Surrogate-model predictions

[estimated r2SCAN+rVV10] P-6m2 NbN(10-10) on R-3m Ca2AsI(10-14) (remark: this method failed a lab check: work of separation): work of separation = 0.9 J/m²
[estimated r2SCAN+rVV10] Pm-3n V3Si(100) on I4/mmm Rb2CaH4(001) (remark: this method failed a lab check: work of separation): work of separation = 1.1 J/m²